Rough figures, taken from calculations and perturbed at random

wurtzite GaN, Mn on Ga's site next to interstitial F by approximate HSE06 (remark: Mn_Ga–F_i can rearrange into a lower defect; F_i can rearrange into a lower defect) → binding energy (positive if they attract) (Mn_Ga(-1) + F_i(-1) → Mn_Ga–F_i(-2)) -0.21 eV
GaSb (F-43m), La migration by the interstitial mechanism, zinc-blende, charge +3 by approximate r2SCAN → migration barrier (in all three dimensions) 1.95 eV
InP (F-43m), cobalt migration by the interstitial mechanism, zinc-blende, charge +1, unpaired electrons: 2 by approximate HSE06 (remark: The search reached its limit of time before it had tried every likely hop, so a lower path is likelier than usual) → kinetic barrier to long-range diffusion (in all three dimensions) 0.1 eV
diamond cubic Si, Sb replacing a Si atom paired with an extra, interstitial Ni atom by approximate HSE06 → equilibrium binding energy at mid-gap -0.07 eV
wurtzite ZnO, nearest-neighbor pair of a hydrogen atom at an interstitial site and a hydrogen interstitial by approximate HSE06 → charge-neutral pair binding energy 0.25 eV
zircon, ZrSiO4, first-neighbour pair formed by a single Si vacancy and one F atom in place of a host O atom by approximate HSE06 (remark: F_O–v_Si can rearrange into a lower defect; v_Si(0) can rearrange into a lower defect; the host may rearrange around v_Si(0); v_Si can rearrange into a lower defect) → binding energy, neutral complex from neutral partners 5.64 eV
B1 MgO, Ga on Mg's site next to N on O's site by approximate HSE06 → thermodynamic charge transition level (+2/+1) from the valence band 0.74 eV
rutile SnO2, N on O's site next to a vacancy of O by approximate HSE06 (remark: N_O–v_O(+6) may not be converged; the host may rearrange around N_O–v_O(+6); N_O(+4) may not be converged; the host may rearrange around N_O(+4)) → energy lowering upon pairing, N_O(+4) + v_O(+2) → N_O–v_O(+6) -1.9 eV
α-Al2O3 (R-3c), Hf at a site normally held by Al immediately neighbouring the O vacancy by approximate HSE06 → defect-pair binding energy for Hf_Al(+1) + v_O(0) → Hf_Al–v_O(+1) 0.59 eV
alpha-SnO (P4/nmm), Y on the Sn sublattice as a nearest neighbour of In occupying one Sn site by approximate HSE06 → binding energy (positive if they attract) (between neutral defects) 0.97 eV
wurtzite BeO, H atom at an interstitial site beside a H atom at an interstitial site by approximate HSE06 → transition level for +2/0 relative to the VBM 3.66 eV
La2O3, Au in interstitial configuration, q = +1, hexagonal by approximate r2SCAN → rate-limiting migration barrier (within the (0 0 1) plane) 0.11 eV
cubic BN, Mg in place of one B atom paired with Mg substituting for B by approximate HSE06 → neutral-state association energy -0.12 eV
zinc-blende CdTe (F-43m), nearest-neighbour pair of Na occupying one Cd site and P occupying one Te site by approximate HSE06 (remark: the host may rearrange around Na_Cd–P_Te(+2); the host may rearrange around P_Te(+1)) → binding energy (positive if they attract) (Fermi level at the valence band's top) 1.23 eV
diamond, extra, interstitial H atom beside N substituting for C by approximate HSE06 → transition level above valence band (+1/0) 0.77 eV
monoclinic HfO2 (P21/c), barium atom occupying a hafnium site paired with tantalum in place of one hafnium atom by approximate HSE06 → -2/-3 thermodynamic level (from VBM) 5.33 eV